Calculated results with some random noise added

With approximate HSE06, we obtain for substitutional C on the Si sublattice paired with a N_i interstitial in c-Si a binding energy at E_F = the conduction band's bottom of 0.76 eV.
Calculations on a single C atom replacing Ga adjacent to the C_N substitutional defect in wurtzite GaN with approximate HSE06 yield a binding energy (positive if they attract) (Fermi level at the conduction band's bottom) of 1.29 eV.